# A fitted model's guesses for possibly hypothetical materials

[ML-r²SCAN+rVV10] Cs3Hg2H5SBr6 [P-1]: me* along c = 0.72 m0